1. Cu3HgTeI3 (R3m): ML-DFT-r2SCAN heat of formation -0.2 eV per atom
2. NiPt3As (I4mm): ML-DFT-r2SCAN compression modulus 207 GPa
3. KMnGa2(PO4)3·2H2O (C2/c): ML-DFT-HSE06 predicted band gap 5.1 eV
4. La2O3 (01-11) [P-3m1]/Cu3NbS4 (110) [P-43m] heterointerface: ML-r2SCAN+rVV10 with HSE06 band edges valence-band edge of La2O3 above that of Cu3NbS4 -1.3 eV
5. Rb6InGe2SbSe7 (C2/c): ML-r2SCAN+rVV10 valence-band hole effective mass 5 m₀
6. Ca3InTe4 (Pm-3m), (110) surface: ML-DFT-r2SCAN γ_surf 0.4 J m⁻²
7. amorphous Te72In11Ge9As8: ML-r2SCAN+rVV10 (remark: a learned potential made the glass) energy of formation 0.0 eV per atom
8. Zr3TiN (P2_1/m): ML-r2SCAN, from the Fermi surface mean free-carrier plasma frequency ω_pl 2.2 eV
9. CaCeCuTeS2 (Cmcm): ML-r2SCAN+rVV10 (remark: without LO-TO splitting) highest phonon wavenumber at q = 0 (without LO–TO splitting) 276 cm^-1
10. amorphous Co77Ta23: ML-DFT-r2SCAN (remark: a learned potential made the glass) gravimetric density 11.7 g cm⁻³
11. amorphous Zr0.8La0.2O1.9 on Si: ML-r2SCAN with hybrid band edges (remark: a learned potential made the glass; this method failed a lab check) ΔE_c (Zr0.8La0.2O1.9 minus Si) 1.3 eV
12. amorphous Te43Ga32As25: ML-DFT-r2SCAN (remark: a learned potential made the glass) static dielectric constant 17
13. bilayer of SnSe: ML-r2SCAN+rVV10 (remark: this method failed a lab check) work of separation 0.49 J m⁻²
14. TiS3 (10-1) [P2_1/m] covered by GeO2 (100) [P4_2/mnm]: ML-r2SCAN+rVV10 (remark: this method failed a lab check) work of separation 0.3 J m⁻²
15. 1L BiOCl supported on TaS2: ML-r2SCAN+rVV10 with HSE06 band edges (remark: this method failed a lab check) electron barrier height 1.4 eV
16. Li4YGaB2O8 (P3): ML-DFT-r2SCAN compression modulus 118 GPa